Estimates for ideal, clean interfaces

TbZn(100) [Pm3̄m] deposited on SrMg(111) [Pm3̄m] | surrogate r2SCAN+rVV10 | work of interfacial separation: 1.61 J/m²
Sc₃InN(110) [Pm3̄m] deposited on TbZn(110) [Pm3̄m] | surrogate r2SCAN+rVV10 | work of interfacial separation: 2.22 J/m²
LaCuOS(102) [P4/nmm] deposited on AlAs(110) [F4̄3m] | surrogate r2SCAN+rVV10 | work of interfacial separation: 1.1 J/m²
TiSi₂(111) [Fddd] deposited on YSi₂(001) [I4₁/amd] | surrogate r2SCAN+rVV10 | work of interfacial separation: 2.01 J/m²
Fm-3m Fe3Si(110) on Ia-3 La2O3(110) | surrogate r2SCAN+rVV10 (remark: this method failed a lab check: work of separation) | work of interfacial separation: 1.46 J/m²
CuS(0001) [P6₃/mmc] deposited on Y₂Si₂O₇(110) [C2/m] | surrogate r2SCAN+rVV10 (remark: this method failed a lab check: work of separation) | work of interfacial separation: 0.68 J/m²
YPd₃(110) [Pm3̄m] deposited on CuAu(110) [P4/mmm] | surrogate r2SCAN+rVV10 | work of interfacial separation: 3.08 J/m²
Pd₂B(101) [Pnnm] deposited on Y₃Ge₄(001) [Cmcm] | surrogate r2SCAN+rVV10 | work of interfacial separation: 2.56 J/m²